Estimated by a model fitted to DFT

gallium nitride (GaN), (Y(Ga) + Be(Ga)) complex by estimated HSE06 hybrid DFT -> binding energy E_b (Fermi energy at the valence band edge, > 0 is attractive) 0.36 eV
monoclinic hafnium oxide, (F(i) + Li(Hf)) complex by ML-predicted HSE06 hybrid DFT -> binding energy E_b (Li(Hf)⁻ + F(i)⁻ ⇌ (Li(Hf)-F(i))²⁻, > 0 is attractive) 1.5 eV
beta-silicon nitride (P63/m, No. 176), (Ga(N) + B(Si)) complex by ML-predicted HSE06 hybrid DFT -> binding energy E_b (Fermi energy at the valence band edge, > 0 is attractive) 4.1 eV
monoclinic gallium oxide, (Cr(i) + Te(O)) complex by ML-predicted HSE06 hybrid DFT -> binding energy E_b (Fermi level at the host's own trapped hole's level, > 0 is attractive) -2.3 eV